Estimated by a model fitted to DFT

Task: estimate the surrogate HSE06 result for a nearest-neighbor pair of yttrium on the germanium site and a gold atom occupying a germanium site in SiGe, ordered as zinc blende (the real alloy is random).
Answer: binding energy for Au_Ge(-1) + Y_Ge(-1) → Au_Ge–Y_Ge(-2) 0.2 eV

Task: estimate the ML-HSE06 result for the first-neighbour pair formed by the Zr-on-Sc substitution and Sb substituting for Sc in bixbyite Sc2O3.
Answer: binding energy associated with Sb_Sc(+2) + Zr_Sc(+1) → Sb_Sc–Zr_Sc(+3) -0.38 eV

Q: What does surrogate HSE06 give for a nearest-neighbor pair of an extra, interstitial Li atom and a Si atom occupying a C site in 4H-SiC (space group P63mc)?
A: The fixed-charge binding energy for Si_C(0) + Li_i(+1) → Si_C–Li_i(+1) is 0.36 eV.

Task: estimate the ML-predicted HSE06 result for a vacancy of O next to interstitial F in wurtzite ZnO (space group P63mc).
Answer: energy released by the reaction v_O(0) + F_i(-1) → v_O–F_i(-1) 0.65 eV